This document contains no calculations or measurements, only machine-learned estimates of what each named method would give. Some random noise has been added.

Estimated best-site segregation energy for LaGe (relaxed from COD 7222537) on Si (111) with a single Mg atom replacing Si at the interface (remark: an idealized interface) (ML-predicted r²SCAN): -2.5 eV.
In ML-predicted r²SCAN, the bulk-to-interface segregation energy associated with the F_i defect at the plane of contact between Rh2Si and Si (111) (remark: an idealized interface) is -1.2 eV.
The segregation energy (dopant energy at the best interface site minus that inside the semiconductor) obtained with ML-predicted r²SCAN for an extra Zr atom between lattice sites sitting between the YPb3 film and the Ge (100) surface (remark: an idealized interface) is about -2.10 eV.
Note on Se on a host lattice site at the junction of Cr and Ge (100) (remark: an idealized interface): segregation energy per atom (most stable interface position minus a position inside the semiconductor) with ML-predicted r²SCAN is -2.3 eV.
The ML-predicted r²SCAN functional places the dopant segregation energy for one N atom in an interstitial position at the interface that Si (100) forms with TiCu (remark: an idealized interface) at -2.31 eV.
The entry for the ScSi (CrB type)/Si (111) interface with a substitutional Mg atom (remark: an idealized interface) records the ML-predicted r²SCAN interfacial dopant segregation energy as -2.1 eV.
System: Cr at an interstitial site located at the Si (100)/Pt3Sn (relaxed from COD 1523555) boundary (remark: an idealized interface); functional: ML-predicted r²SCAN; segregation energy per dopant atom: -1.5 eV.
Using ML-predicted r²SCAN, we find that the segregation energy (best interface site versus semiconductor bulk, negative values favour pile-up) for interstitial Zr at the interface that Ge (110) forms with Ni2Si (Co2Si type) (remark: an idealized interface) is -2.74 eV.
The dopant segregation energy for the Sc2Pt (relaxed from COD 2106085)/Si (111) heterointerface hosting S at an interstitial site (remark: an idealized interface), according to ML-predicted r²SCAN, is about -3.4 eV.
